Estimates from a network trained on simulations for materials that may not exist (not calculations):

Ag3 Au1 La2 (No. 25) by ML-DFT-r2SCAN → bulk modulus B 67 GPa
arsenic nitride (No. 29) by ML-SCAN → predicted band gap 1.89 eV